Likewise, Nb2VSb possesses an ML-estimated shear modulus of 76 GPa.
Keep in mind that the ML-estimated shear modulus μ of CeCo3W is 45 GPa.